* cubic ZrIr3(111) on top of columbite-type MgNb2O6(010), lattice match 2: ML-r2SCAN+rVV10 (remark: this method failed a lab check) work of interfacial separation 1.9 J m⁻²
* cubic GeTe(111) on top of tetragonal Si3Ge(112) [diamond structure (110)]: ML-r2SCAN+rVV10 (remark: this method failed a lab check) work of interfacial separation 1.3 J m⁻²
* I-43d Y2C3(110) on P-3m1 Sc2C(01-11), fit 3: ML-r2SCAN+rVV10 (remark: this method failed a lab check) work of interfacial separation 2.1 J m⁻²
* Pm-3m ZrIr3(110) on I4/mmm Ca4P2O(001): ML-r2SCAN+rVV10 (remark: this method failed a lab check) work of interfacial separation 2.5 J m⁻²
* hexagonal WN(0001) on top of orthorhombic PtSi(101): ML-r2SCAN+rVV10 (remark: this method failed a lab check) work of interfacial separation 4.7 J m⁻²
* Fm-3m NiSi2(110) on P63/mmc Cd(0001): ML-r2SCAN+rVV10 (remark: this method failed a lab check) work of interfacial separation 1.2 J m⁻²
* P63mc BeO(10-10) on Fm-3m HfC(100): ML-r2SCAN+rVV10 (remark: this method failed a lab check) work of interfacial separation 1.0 J m⁻²
* monoclinic MoO2(100) on top of cubic GaAs(110): ML-r2SCAN+rVV10 (remark: this method failed a lab check) work of interfacial separation 0.7 J m⁻²